ML estimates:

Calculations on Pt<sub>2</sub>Ge on top of c-BN(001) with ML-r²SCAN with HSE06 band edges (remark: this method failed a lab check) yield an electron barrier of 3.34 eV. With ML-r2SCAN, we obtain for Cr<sub>2</sub>Pd<sub>3</sub>PtRh<sub>3</sub> in C2/m, monoclinic a shear modulus of 93 GPa. Calculations on Hg<sub>2</sub>Mo<sub>2</sub>O<sub>8</sub>·H<sub>2</sub>O in C2/c, monoclinic with ML-r²SCAN+rVV10 yield a hole mass of 2.94 m_e. With ML-r2SCAN, we obtain for the (11-20) face of CsHfSbTe in R3m, rhombohedral an adsorption energy of H by r2SCAN of -0.08 eV.